Calculated results with some random noise added

[approximate HSE06] diamond cubic Si (Fd-3m), Se on Si's site next to interstitial O: binding energy Eb (Fermi level in the middle of the gap, isolated defects minus complex) = 0.76 eV
[approximate HSE06] alpha-Al2O3, C_O-Ge_Al: binding energy Eb (C_O^0 + Ge_Al^+ ⇌ (C_O-Ge_Al)^+, isolated defects minus complex) = 1.19 eV
[approximate HSE06] HfZrO4 (Pc), Sc_Hf-Si_Hf, ordered alloy structure (remark: the host may rearrange around Sc_Hf–Si_Hf(+1)): binding energy Eb (Sc_Hf^0 + Si_Hf^+ ⇌ (Sc_Hf-Si_Hf)^+, isolated defects minus complex) = 0.27 eV
[approximate HSE06] wurtzite GaN (P63mc), O on N's site next to S on N's site: binding energy Eb (Fermi level at the valence band maximum, isolated defects minus complex) = -0.15 eV
[approximate HSE06] sinoite (Si2N2O), O_N-H_i: binding energy Eb (O_N^+ + H_i^- ⇌ (O_N-H_i)^0, isolated defects minus complex) = 3.04 eV
[approximate HSE06] monoclinic ZrO2 (P21/c), Ta on Zr's site next to a vacancy of Zr (remark: the host may rearrange around Ta_Zr–v_Zr(+1); the host may rearrange around v_Zr(0); v_Zr can rearrange into a lower defect): binding energy Eb (Fermi level at the host's own trapped hole's level, isolated defects minus complex) = -0.03 eV
[approximate HSE06] monoclinic Ga2O3, Mg_Ga-S_O: binding energy Eb (Fermi level at the conduction band minimum, isolated defects minus complex) = -0.12 eV
[approximate HSE06] InP, N_P-Zn_In: binding energy Eb (N_P^0 + Zn_In^- ⇌ (N_P-Zn_In)^-, isolated defects minus complex) = 0.04 eV
[approximate HSE06] 4H-SiC (P63mc), C_Si-O_i (remark: C_Si–O_i can rearrange into a lower defect): binding energy Eb (neutral pair from neutral constituents, isolated defects minus complex) = 0.84 eV
[approximate HSE06] InGaZnO4 (P2/m), Mg on Zn's site next to a vacancy of Zn, an ordered alloy (remark: the host may rearrange around Mg_Zn–v_Zn(+1); a lower state of Mg_Zn–v_Zn(+1) may be missing; the host may rearrange around v_Zn(+1); a lower state of v_Zn(+1) may be missing): binding energy Eb (Fermi level at the valence band maximum, isolated defects minus complex) = -0.08 eV
[approximate HSE06] monoclinic HfO2, Nb_Hf-Si_Hf: binding energy Eb (Fermi level at the host's own trapped hole's level, isolated defects minus complex) = 0.05 eV
[approximate HSE06] GaP, Cd_Ga-Te_P: binding energy Eb (Fermi level in the middle of the gap, isolated defects minus complex) = 0.05 eV
[approximate HSE06] C (Fd-3m), Be_C-O_C: binding energy Eb (Be_C^- + O_C^+ ⇌ (Be_C-O_C)^0, isolated defects minus complex) = 5.16 eV
[approximate HSE06] low quartz (SiO2), S_O-K_i (remark: the host may rearrange around S_O–K_i(-1); the host may rearrange around K_i(-1)): binding energy Eb (S_O^0 + K_i^- ⇌ (S_O-K_i)^-, isolated defects minus complex) = 0.98 eV
[approximate HSE06] ZrSiO4 (I41/amd), N_O-V_O: binding energy Eb (N_O^- + V_O^2- ⇌ (N_O-V_O)^3-, isolated defects minus complex) = -0.05 eV
[approximate HSE06] 2H-MoS2 (P63/mmc), C on S's site next to a vacancy of S: binding energy Eb (C_S^- + V_S^0 ⇌ (C_S-V_S)^-, isolated defects minus complex) = 1.18 eV
[approximate HSE06] c-BN, Mg_B-V_B (remark: Mg_B–v_B(-4) may not be converged; Mg_B–v_B can rearrange into a lower defect; v_B(-3) may not be converged): binding energy Eb (Mg_B^- + V_B^3- ⇌ (Mg_B-V_B)^4-, isolated defects minus complex) = -1.74 eV
[approximate HSE06] wurtzite AlN (P63mc), Ge on Al's site next to interstitial H: binding energy Eb (Ge_Al^+ + H_i^- ⇌ (Ge_Al-H_i)^0, isolated defects minus complex) = 0.31 eV
[approximate HSE06] Ge, C_Ge-N_Ge: binding energy Eb (C_Ge^0 + N_Ge^0 ⇌ (C_Ge-N_Ge)^0, isolated defects minus complex) = 0.04 eV
[approximate HSE06] zinc-blende SiGe, B_Ge-B_Ge, ordered alloy structure: binding energy Eb (neutral pair from neutral constituents, isolated defects minus complex) = -0.64 eV